Estimated by a model fitted to DFT

- ZrO2 in P42/nmc, interstitial Ca atoms carrying total charge +2, tetragonal: ML-estimated HSE06 migration enthalpy 2.01 eV
- SiC in P63mc, Ni(Si) diffusing via V(Si), q = -2, 4H: ML-estimated r2SCAN migration barrier 3.42 eV
- BAs in F-43m, hydrogen migration by the interstitial mechanism, zinc-blende, charge -1: ML-estimated r2SCAN migration enthalpy 1.14 eV
- Ga2O3 in C2/m, As on O moving with a neighbouring V_O in charge state -1, β-phase: ML-r2SCAN migration enthalpy 3.68 eV
- orthorhombic Si2N2O, S atom at an interstitial site, q = +2: ML-estimated r2SCAN diffusion barrier 1.04 eV
- ZnSe in F-43m, interstitial Co atom [+3], zinc-blende: surrogate r2SCAN activation energy for migration 0.97 eV
- anatase TiO2, Pt atom at an interstitial site in the 0 charge state: ML-predicted HSE06 energy barrier for diffusion (excluding formation) 1.29 eV
- wurtzite ZnO, Fe_int [+2]: ML-predicted r2SCAN energy barrier for diffusion (excluding formation) 0.74 eV
- Ge in Fd-3m, vacancy-mediated palladium diffusion, diamond-cubic, on Ge's site, paired with a vacancy of Ge, charge 0: surrogate r2SCAN hopping barrier for long-range diffusion 0.94 eV
- rock-salt TiN, substitutional Ta on the N sublattice diffusing with a N vacancy: estimated r2SCAN migration barrier 3.92 eV
- AlN in P63mc, interstitially diffusing Si [+2], wurtzite: surrogate HSE06 migration barrier 1.3 eV
- silicon, Ba_Si–V_Si pair with charge +2: surrogate r2SCAN migration energy 2.36 eV
- GaN, +4 state of interstitial Zr atoms, wurtzite: ML-predicted r2SCAN migration enthalpy 1.74 eV
- In2O3, 0 state of Pt_int, bixbyite: ML-estimated r2SCAN activation energy for migration 1.47 eV
- monoclinic HfO2, interstitial B atoms with charge -1: surrogate r2SCAN kinetic barrier to long-range diffusion 1.92 eV
- LiTaO3 in R3c, calcium migration by the interstitial mechanism, rhombohedral, charge +2: ML-predicted r2SCAN activation energy for migration 2 eV
- ZnTe in F-43m, interstitial Zr atoms with charge +2, zinc-blende: ML-r2SCAN migration energy 1.47 eV
- hafnon, HfSiO4, Au interstitial, q = +3: ML-predicted HSE06 migration energy 1.04 eV
- La2O3, Pd(i) carrying total charge +1, hexagonal: estimated r2SCAN migration energy 0.79 eV
- BeO in P63mc, selenium migration by the interstitial mechanism, wurtzite, charge -2: estimated r2SCAN activation energy for migration 1.24 eV
- garnet Y3Al5O12, Ge_i in the -2 charge state: ML-HSE06 migration barrier 0.87 eV
- Sc2O3 in Ia-3, S_O with a neighbouring V_O carrying total charge -2, bixbyite: ML-r2SCAN kinetic barrier to long-range diffusion 3.41 eV
- GeO2 in P3121, 0 state of substitutional Se on the O sublattice diffusing with a O vacancy, α-quartz: estimated HSE06 hopping barrier for long-range diffusion 3.76 eV
- Al2O3 in C2/m, vacancy-assisted Li on Al sites (with V_Al) in the -5 charge state, θ-phase: ML-predicted HSE06 hopping barrier for long-range diffusion 2.21 eV
- CdTe, La_int(+3), zinc-blende: estimated r2SCAN migration energy 1.12 eV
- C, B atom at an interstitial site in the 0 charge state, diamond-cubic: ML-r2SCAN energy barrier for diffusion (excluding formation) 1.36 eV
- AlAs in F-43m, Ga migration by the vacancy mechanism, zinc-blende, on As's site, paired with a vacancy of As, charge -1: estimated HSE06 migration energy 2.7 eV
- SiGe in F-43m, vanadium migration by the interstitial mechanism, ordered zinc-blende, charge +1: ML-r2SCAN meta-GGA migration barrier 1.11 eV
- BN, interstitial Co atom in charge state +2, hexagonal: estimated r2SCAN migration barrier 0.43 eV
- ZnS in F-43m, N migration by the vacancy mechanism, zinc-blende, on S's site, paired with a vacancy of S, charge -1: ML-estimated HSE06 energy barrier for diffusion (excluding formation) 2.74 eV
- GaSb, Pd_int with charge +1, zinc-blende: surrogate r2SCAN hopping barrier for long-range diffusion 0.32 eV
- SnO2, +1 state of interstitially diffusing Mn, rutile: ML-predicted r2SCAN rate-limiting migration barrier 0.67 eV